Neural-network predictions.

Co2Si on Si(001) | ML-r²SCAN with HSE06 band edges (remark: this method failed a lab check) | electron Schottky barrier: 0.59 eV